## ZnFe2Co3Ge6O18 (P2_1/c)
ML-r²SCAN results
static dielectric constant: 9.6

## interface of InAlP (87.5% In) with Zn0.75Mg0.25S0.5Se0.5 on Zn0.75Cd0.25Se(001)
ML-HSE06 with spin–orbit coupling results
remark: this method failed a lab check
hole barrier from the first layer into the second: 0.77 eV

## RbInAs2S7 (C2)
ML-r2SCAN+rVV10 results
hole mass: 1.81 m_e

## KLiLu4Cu2Se8 (P21/m)
ML-r²SCAN results
hole mass: 0.84 m_e

## Pm-3m YPt3(110) on I4/mcm Ta5Ge3(211)
ML-r2SCAN+rVV10 results
remark: this method failed a lab check
work of separation: 4.70 J/m²

## C14H9SbNO5 (P2_1)
ML-r2SCAN+rVV10 results
mean electron effective mass: 7.9 electron masses

## Cs2NbI4Br2 (I4/mmm)
ML-HSE06 results
estimated band gap: 1.29 eV

## KRbGeOS2 (C2/m)
ML-r2SCAN+rVV10 results
mean electron effective mass: 0.44 electron masses

## AgBiTe2 (P2_1/c)
ML-r²SCAN results
shear modulus: 12.2 GPa

## non-crystalline B0.62Mg0.25Si0.1P0.03O1.45
ML-r²SCAN results
remark: a learned potential made the glass
static dielectric constant: 5.09

## Al2O3(11−20) (corundum structure)–Cu3Au(111) interface
ML-r2SCAN+rVV10 with HSE06 band edges results
electron barrier: 3.39 eV

## MgV2O2F6 (C2)
ML-r2SCAN+U results
mean electron effective mass: 8.1 electron masses

## Nb3Pd (Pm-3n), Nb vacancy migration, path: the easiest
ML-r2SCAN on a learned potential's paths results
migration barrier: 0.59 eV

## non-crystalline N0.55B0.45 (2.151 g/cc)
ML-r2SCAN+rVV10 results
remark: a learned potential made the glass
Young's modulus: 175 GPa

## Ba2Te3 (10-1) surface (C2/m)
an ML model of the study of adsorption in HSE06 (starting from r2SCAN's structures) results
adsorption energy of S by HSE06: 0.20 eV

## S5H4CoN2O4 (P21/c)
ML-r2SCAN+rVV10 results
hole mass: 9.9 m_e